These calculated values have been blurred a little, so none is exact

With approximate hybrid DFT (HSE06), we obtain for a sulfur–carbon defect pair (S(O)–C(O)) in β-gallium oxide (C2/m) (remark: at or just beyond a band edge in HSE06) a transition level ε(0/-2) measured from the VBM of 4.26 eV.
Calculations on a fluorine–calcium defect pair (F(O)–Ca(La)) in rhombohedral lanthanum aluminate (R-3c) with approximate hybrid DFT (HSE06) yield an Eb (Ca(La)^-1 + F(O)^+1 ⇌ (Ca(La)–F(O))^0, energy released on pairing) of -0.2 eV.
With approximate hybrid DFT (HSE06), we obtain for a magnesium–indium defect pair (Mg(Hf)–In(Hf)) in baddeleyite-type hafnium oxide (remark: the host may rearrange around In_Hf–Mg_Hf(0)) a transition level ε(0/-1) measured from the VBM of 1 eV.
Calculations on an oxygen–arsenic defect pair (O(N)–As(N)) in wurtzite gallium nitride with approximate hybrid DFT (HSE06) yield an Eb (As(N)^+1 + O(N)^+1 ⇌ (As(N)–O(N))^+2, energy released on pairing) of -0.03 eV.
Calculations on a beryllium divacancy (V(Be)–V(Be)) in wurtzite beryllium oxide (P63mc) with approximate hybrid DFT (HSE06) (remark: v_Be–v_Be can rearrange into a lower defect) yield a transition level ε(0/-1) measured from the VBM of 1.64 eV.
Calculations on an oxygen–hafnium divacancy (V(O)–V(Hf)) in monoclinic ordered Hf0.5Zr0.5O2 (Pc) (alloy in an ordered configuration) with approximate hybrid DFT (HSE06) (remark: the host may rearrange around v_Hf–v_O(+1); the host may rearrange around v_Hf–v_O(0)) yield a transition level ε(+1/0) measured from the VBM of 1.14 eV.
With approximate hybrid DFT (HSE06), we obtain for a hydrogen–magnesium defect pair (H(i)–Mg(Si)) in 4H-silicon carbide an Eb (Mg(Si)^0 + H(i)^+1 ⇌ (Mg(Si)–H(i))^+1, energy released on pairing) of 1.37 eV.
Calculations on a hydrogen–carbon defect pair (H(i)–C(i)) in cubic diamond (carbon) with approximate hybrid DFT (HSE06) yield an Eb (C(i)^0 + H(i)^-1 ⇌ (C(i)–H(i))^-1, energy released on pairing) of 3.93 eV.
Calculations on a sodium–chlorine defect pair (Na(Cd)–Cl(Te)) in zinc-blende cadmium telluride with approximate hybrid DFT (HSE06) yield an Eb (Cl(Te)^+1 + Na(Cd)^-1 ⇌ (Cl(Te)–Na(Cd))^0, energy released on pairing) of 0.81 eV.
With approximate hybrid DFT (HSE06), we obtain for nitrogen hopping between interstitial positions in hexagonal WSe2 (tungsten diselenide) (P63/mmc) (bulk 2H, q = -1) a migration barrier in the (0 0 1) plane of 2.78 eV.
Calculations on migration of the P(Ge)–V(Ge) pair in cubic Ge (germanium) (Fd-3m) (diamond-cubic, q = -2, unpaired electrons: 1) with approximate DFT (r2SCAN) (remark: At the lowest form or the saddle a carrier is only weakly bound, and spreads over much of the supercell) yield a migration barrier in all three dimensions of 0.66 eV.
With approximate hybrid DFT (HSE06), we obtain for a vacancy–magnesium defect pair (V(O)–Mg(Al)) in theta-alumina (C2/m) an Eb (neutral pair from neutral constituents, energy released on pairing) of 3.75 eV.